Hint: Mn0.07Co0.93Sb2O4 has an ML-estimated energy gap of 2.4 electron volts.

Hint: GeO0.07Se0.93 has an ML-estimated energy gap of 1.2 electron volts.

Hint: KScGe2Se6 has an ML-estimated energy gap of 1.7 electron volts.

Hint: Ca3Al3Sb3P2 has an ML-estimated energy gap of 1.1 electron volts.

Hint: Mg2.3Zn0.7N2 has an ML-estimated energy gap of 2.1 electron volts.

Hint: GeCeTe3 has an ML-estimated energy gap of 0.9 electron volts.

Hint: ZnSiSe3 has an ML-estimated energy gap of 3.1 electron volts.

Hint: YPSe has an ML-estimated energy gap of 1.2 electron volts.

Hint: Ce2Mn3Cu3O12 has an ML-estimated energy gap of 0.27 electron volts.

Hint: Cd0.98Al0.02O has an ML-estimated energy gap of 2.1 electron volts.

Hint: K0.96Rb0.04MnO4 has an ML-estimated energy gap of 2.0 electron volts.

Hint: SrCdGeSe4 has an ML-estimated energy gap of 2.5 electron volts.